README: all listed values are machine-learned estimates of what the stated method would give and should not be cited as calculations or measurements. Some random noise has been added.

Entry for the Ga(010)/molybdenum disilicide-type WSi2(001) junction incorporating an amount of F equivalent to 0.40 ML (remark: this method has passed no lab check, and failed one on pairs that react): ML-predicted r2SCAN+rVV10 interfacial work of separation = about 1.14 J/m².
The ML-predicted r2SCAN functional places the segregation energy per atom (most stable interface position minus a position inside the semiconductor) for the Cd/SiGe(110) heterointerface hosting an interstitial Nb atom (remark: an idealized interface) at about -1.0 eV.
Result for the Zr interstitial at the Ni2Ge (Co2Si type)/Ge(110) interface (remark: an idealized interface), ML-predicted r2SCAN level, interfacial segregation energy (energy at the preferred interface site, taking the semiconductor interior as zero): about -2.8 eV.
Property: separation energy per unit area (after relaxation, impurity kept on the side that minimizes the energy); system: the Ir(001)/wurtzite-type ZnO(10-10) boundary decorated with 11.9 atoms/nm² of C (remark: not checked against measurements); ML-predicted r2SCAN value: 1.3 J/m2.
Note that the ML-predicted HSE06 pair binding strength (energy by which the neutral pair lies below its separate neutral constituents) for substitutional Cr and a single Nb interstitial in adjacent positions in the germanium lattice is 2.9 eV.
What does ML-predicted r2SCAN give for the relaxed work of separation (cost per unit area of detaching the film, with the impurity on the more favourable face) of the Ag(111)/Si-ended A15-type V3Si(111) boundary decorated with 3.5e14 atoms/cm² of Cl (remark: not checked against measurements)? 0.2 J/m².
This section concerns the Bi(0001)-on-Mo-ended cubic perovskite-type SrMoO3(001) interface carrying 7.3 atoms/nm² of C (remark: this method has passed no lab check, and failed one on pairs that react), whose relaxed interfacial work of separation in ML-predicted r2SCAN+rVV10 is 1.1 J/m2.
This section concerns a pair of adjacent defects in SiGe, ordered as zinc blende (the real alloy is random) comprising interstitial F and Sc substituting for Si (remark: all defects neutral), whose defect-defect binding energy in ML-predicted HSE06 is 1.55 eV.
In this work, the binding energy (separated minus paired, all defects neutral) for a vacancy left by a missing Ge atom paired with Mn at a site normally held by Si at nearest-neighbour distance in SiGe, ordered as zinc blende (the real alloy is random) at the ML-predicted HSE06 level is 1.75 eV.
With exchange and correlation described by ML-predicted r2SCAN, the segregation energy (negative when the best interface site is more stable than a site inside the semiconductor) for substitutional Ga on the Si site at the interface that SiGe(110) forms with NiSi (remark: an idealized interface) is -0.13 eV.
Using ML-predicted HSE06, we find that the capture energy (drop in energy on adding one neutral interstitial to the neutral cluster) for S at an interstitial site attached to a complex of one vacancy and four Bi on adjoining lattice sites in Si (Fd-3m) is 0.17 eV.
